Machine-learning estimates, not calculations

P21/c Ba2Bi2O5(10-1) on P63/m Si3N4(10-10); ML-r2SCAN+rVV10; separation work 1.7 J/m2
Pm-3m Ni3Si(100) grown on Pm-3n Mo3Ge(110); ML-r2SCAN+rVV10; separation work 5.1 J/m2
R-3m PdCoO2(01-12) grown on I4/mmm Gd2BiO2(103); ML-r2SCAN+rVV10; separation work 1.9 J/m2
Pnma Pt2Ge3(001) grown on Pnma Cr3C(010); ML-r2SCAN+rVV10; separation work 4.2 J/m2